Output of a DFT surrogate for known or invented materials (not first-principles results)

Q: What does ML-r2SCAN+rVV10 give for La3MgN (#65)?
A: The modulus of elasticity in shear is 28 GPa.

Task: estimate the ML-r2SCAN result for La2Ga17 (#166).
Answer: bulk resistivity at room temperature 34 μΩ cm